- amorphous W-B-Ba-Si-O (cation ratio W:B:Ba:Si = 49:22:16:13): ML-r2SCAN+rVV10 (remark: a learned potential made the glass) density ρ 4.80 g/cm^3
- YPt<sub>3</sub>/Ga<sub>2</sub>AsP(001) contact: ML-DFT-r2SCAN interfacial energy per unit area (γ<sub>int</sub>) 0.19 J/m^2
- Mg(10-10)/single-layer WSSe (Se side down) contact: ML-r2SCAN+rVV10 with HSE06 band edges (remark: this method failed a lab check) Φ<sub>Bn</sub> 0.60 eV
- Sm12GeO20 (space group I23), (211) surface: ML-DFT-r2SCAN E<sub>surf</sub> 1.24 J/m^2